| Compound | Symmetry | Case | Theory | Remark | Result |
|---|---|---|---|---|---|
| NiP3 on Si(001), with segregated Sb | - | - | ML-r2SCAN with HSE06 band edges | this method failed a lab check | Schottky barrier to the conduction band 0.17 eV |
| CuZn2GaTe4 | P-42m, no. 111 | - | ML-r2SCAN, quasi-harmonic to first order | - | direction-averaged linear expansion coefficient α_L(300 K) computed with the r2SCAN functional 9.4 ×10⁻⁶ K⁻¹ |
| BTe | C2/m, no. 12 | H_i defect | an ML model of the study of a defect (r2SCAN+rVV10, against HSE06's band edges) | further charges may be stable | E_f(defect) at E_F = (E_V + E_C)/2 for the most favorable chemical potentials 1.94 eV |
| non-crystalline Si-Sc-O-N (cation ratio Si:Sc = 91:9, N/(N+O) = 0.21) | - | - | an ML model of a learned potential | - | ρ 2.52 g/cc |
| amorphous Ge33Ga16S30La21 | - | - | ML-r2SCAN+rVV10 | a learned potential made the glass | formation energy -0.85 eV per atom |
| FeNi2Rh3 | Cmmm, no. 65 | (111)-oriented surface | ML-r2SCAN | - | surface energy γ 2.41 J/m² |
| Na2OsF7 | Pnma, no. 62 | (211)-oriented surface | ML-r2SCAN | - | surface energy γ 0.27 J/m² |
| CaZn2(O2)(PO4)2 | C2/c, no. 15 | - | ML-r2SCAN | without LO-TO splitting | highest Γ-point phonon frequency 1437 cm^-1 |
| CrP2 | Cmc2_1, no. 36 | - | ML-r2SCAN | - | electrical resistivity at 300 K 48 uOhm cm |
| Mg6TiO8 | Fm-3m | O vacancy | ML-r2SCAN with HSE06 band edges | further charges may be stable | charge-state transition level (1+/0) referenced to the VBM 4.08 eV |
| a-SiO2/a-HfO2 (oxide layer: 75% W + 25% Ti) | - | - | ML-r2SCAN | a learned potential made the glass; this method failed a lab check; the HfO2 is largely crystalline | V_t shift -0.191 V |
| Ce7Cu2O16 | R-3m, no. 166 | - | ML-HSE06 | - | electronic part of the relative permittivity (ε_el) 5.77 |
| non-crystalline Si-Ta-O-N (cation ratio Si:Ta = 63:37, N/(N+O) = 0.34) | - | - | ML-HSE06 | a learned potential made the glass | estimated band gap (tail states included) 3.28 eV |
| non-crystalline Ge–Sb–Te–Se (16 at.% Ge, 25 at.% Sb, 41 at.% Te and 18 at.% Se) | - | - | ML-r2SCAN | a learned potential made the glass | static k value 34.2 |
| C7H10O4Se2 | Cc | - | ML-r2SCAN+rVV10 | - | hole mass 5.2 m_e |
| bcc W (110) contact to rhombohedral Ga2O3 (0001) | - | - | ML-r2SCAN+rVV10 with HSE06 band edges | this method failed a lab check | Schottky barrier to the conduction band 0.90 eV |
| SbYF6 | R-3 | - | ML-r2SCAN | - | formation energy per atom -3.26 eV per atom |
| Ga4SnS8 | I-4, no. 82 | - | ML-r2SCAN+rVV10 | - | bulk modulus B 36.8 GPa |
| HfAl3 | R-3m | (0001) surface | ML-r2SCAN | - | surface energy γ 1.31 J/m² |
| non-crystalline Sn–Se–S (18 at.% Sn, 58 at.% Se and 24 at.% S) | - | - | ML-r2SCAN+rVV10 | a learned potential made the glass | formation energy -0.10 eV per atom |
| La3YN | Pm-3m | neutral N vacancy, N-rich | ML-r2SCAN+rVV10 | - | ΔE_f 3.98 eV |
| CdGaAsS | Pc | - | ML-r2SCAN | - | mean κ_lat at 300 K with no phonon–isotope scattering (r2SCAN phonon BTE) 9.8 W/m-K |
| interface between Mo (110) and TiSi (210) | - | - | ML-r2SCAN+rVV10 | this method failed a lab check | work of separation (WoS) 4.18 J/m² |
| Ta3Ni5H7 | P-3m1, no. 164 | - | ML-r2SCAN | - | formation energy per atom -0.14 eV per atom |